Estimates from a network trained on simulations for possibly hypothetical materials

AsO₁₀V₃ [P4̄m2], temperature: 300 by ML-r2SCAN → κ_L (avg., isotopically pure, 300 K, r2SCAN-BTE) 5 W m⁻¹ K⁻¹